However they are worded, all statements below give machine-learned estimates of the named method's results, not calculations or measurements. Some random noise has been added.

The short answer is that the ML-DFT-HSE06 pairing energy (neutral defects, energy released on pairing) for As on Ce's site next to interstitial H in ceria (CeO2) (Fm-3m) is about 2.1 eV.
When the Ag/Ge(001) interface with substitutional nitrogen on the Ge site (remark: an idealized interface) is treated with ML-DFT-r2SCAN, the bulk-to-interface transfer energy (dopant energy at the best interface site minus that in the semiconductor) is -1.4 eV.
Next is the Al(111)/TaB(111) junction incorporating fluorine impurities at 6.1e14 cm⁻² (remark: not checked against measurements), where ML-DFT-r2SCAN puts the impurity-modified work of separation at 1.8 J/m^2.
ML-DFT-r2SCAN predicts the segregation energy per dopant atom for one phosphorus atom in place of a host Si atom where Gd meets Si(001) (remark: an idealized interface) to be -1.6 eV.
The ML-DFT-HSE06 value of the interstitial trapping energy for an extra oxygen atom between lattice sites bound to a single Al3V defect in α-germanium (remark: all defects neutral) is 4.6 eV.
[ML-DFT-r2SCAN] The segregation energy (best interface site versus semiconductor bulk, negative values favour pile-up) for the C_Si substitutional defect at an interface site in the Ni3Sn4/Si(111) stack (remark: an idealized interface) is -0.4 eV.
If ML-DFT-HSE06 is used for Ge-site Hf complexed with Ge-site Nb in zinc-blende Si0.5Ge0.5 (alloy in an ordered configuration), the resulting complex binding energy for neutral pair from neutral constituents (> 0 is attractive) is 0.9 eV.
For the pairing energy (neutral pair from neutral constituents, energy cost of separating the pair) for the (As_O–W_Ti) defect complex in tetragonal STO, the ML-DFT-HSE06 value is 1.68 eV.
With the ML-DFT-r2SCAN functional, the segregation energy for a substitutional tin atom at the interface of Si(111) with an overlayer of TiC (remark: an idealized interface) works out to -0.80 eV.
Our ML-DFT-HSE06 estimate of the binding energy (positive if they attract) (between neutral defects) for Re on Zr's site next to Se on O's site in monoclinic ZrO2 (P21/c) is 1.3 eV.
In this work, the interstitial binding energy (relative to the existing neutral cluster and a distant neutral interstitial, positive if bound) for the S3V complex in silicon-I after capturing the Hf_i defect at the ML-DFT-HSE06 level is about 2.5 eV.
The ML-DFT-HSE06 value of the E_bind (neutral pair from neutral constituents, energy cost of separating the pair) for S on Ge's site next to W on Ge's site in diamond-cubic Ge (Fd-3m) is 1.7 eV.
Within the ML-DFT-r2SCAN approximation, the interfacial segregation energy for one chlorine atom in an interstitial position at the interface of Si(001) with an overlayer of YZn (relaxed from COD 1541248) (remark: an idealized interface) takes the value about -5.80 eV.
Estimated bulk-to-interface transfer energy (dopant energy at the best interface site minus that in the semiconductor) for the Zr_i defect at an interface site in the ZrGa (relaxed from COD 1522708)/Si(110) stack (remark: an idealized interface) (ML-DFT-r2SCAN): -1.7 eV.
